Calculated results with some random noise added

At the approximate HSE06 level, the Ca_Hf–Al_Hf pair in m-HfO2 (remark: the host may rearrange around Al_Hf–Ca_Hf(-1)) shows a transition level above valence band (-1/-3) of 1.91 eV.